## A15 Zr3Hg
ML-r²SCAN results
bulk modulus B: 111 GPa

## diamond (110)/ScCu interface
ML-r²SCAN with HSE06 band edges results
remark: this method failed a lab check
Schottky barrier Φn: 4.38 eV

## a-ZrO2/crystalline Zr3WC4 interface
ML-r²SCAN results
remark: a learned potential made the glass
W_sep (unrelaxed): 2.01 J/m2

## NaTeF5 in Pnma
ML-r²SCAN results
optical dielectric constant calculated with r2SCAN: 2.15

## SmZn12 in I4/mmm
ML-r²SCAN results
ρ(300 K): 10.5 μΩ·cm

## Tl2O (0001) [R-3m]/MgBr2 (0001) [P-3m1]
ML-r²SCAN+rVV10 with HSE06 band edges results
valence band offset of Tl2O with respect to MgBr2: 2.91 eV

## Ni2BiSb in P-6m2
ML-HSE results
predicted bandgap: 0.00 eV

## Pbcn CaNb2O6(100) on Fm-3m Na2O(111), fit 3
ML-r²SCAN+rVV10 with HSE06 band edges results
valence band offset of CaNb2O6 with respect to Na2O: -1.66 eV